Surrogate-model predictions

rhombohedral KLaO2(10-14)/cubic SrN2O6(110) junction
functional: estimated r²SCAN+rVV10
separation work: 0.5 J m-2

fcc Cu(110)/orthorhombic Y4C5(010) junction
functional: estimated r²SCAN+rVV10
separation work: 3 J m-2

anti-Ruddlesden-Popper Ca4P2O(001)/PbFCl-type BaHCl(001) junction
functional: estimated r²SCAN+rVV10
separation work: 0.7 J m-2

C2/m Ni3Sn4(20-1) on R-3m RbHoS2(11-20)
functional: estimated r²SCAN+rVV10
remark: this method failed a lab check: work of separation
separation work: 0.9 J m-2

orthorhombic GeAsSe(001)/tetragonal Ba2OTe(001) junction
functional: estimated r²SCAN+rVV10
separation work: 0.4 J m-2

rock-salt NdTe(100)/trigonal Ta2C(01-11) junction
functional: estimated r²SCAN+rVV10
separation work: 1.8 J m-2

α-Ti3SiC2(0001)/hcp Os(0001) junction
functional: estimated r²SCAN+rVV10
separation work: 5.6 J m-2

tetragonal FePd(001)/β-Mo2N(001) junction
functional: estimated r²SCAN+rVV10
separation work: 4.7 J m-2

rock-salt NdSb(100)/tetragonal NbP(001) junction
functional: estimated r²SCAN+rVV10
separation work: 2.4 J m-2

trigonal AlPO4(10-10)/rhombohedral ZnPtF6(01-12) junction
functional: estimated r²SCAN+rVV10
separation work: 1.1 J m-2

monoclinic TiS3(001)/half-Heusler ZrCoBi(100) junction
functional: estimated r²SCAN+rVV10
separation work: 1.4 J m-2

cubic SnF3(100)/matlockite-type PbBrF(001) junction
functional: estimated r²SCAN+rVV10
separation work: 0.3 J m-2

Pm-3n Nb3Au(100) on C2/c Cu6Sn5(001)
functional: estimated r²SCAN+rVV10
separation work: 3.3 J m-2

tetragonal Cu2ZnGeS4(110)/cubic GeTe(110) junction
functional: estimated r²SCAN+rVV10
separation work: 0.6 J m-2

rhombohedral CsICl2(01-12)/rhombohedral Ba3Nb2O8(0001) junction
functional: estimated r²SCAN+rVV10
separation work: 0.3 J m-2

cubic BaNbO3(100)/hexagonal Pt2B(0001) junction
functional: estimated r²SCAN+rVV10
separation work: 2.4 J m-2